MgMoN (P4/nmm), (001) surface by ML-RPBE => ΔE_H (RPBE) -0.07 eV
EuCuSb (P63/mmc), (10-11) surface by an ML model of the study of adsorption in HSE06+D4 (starting from r2SCAN's structures) => energy of adsorption of sulfur from D4-corrected HSE06 -2.06 eV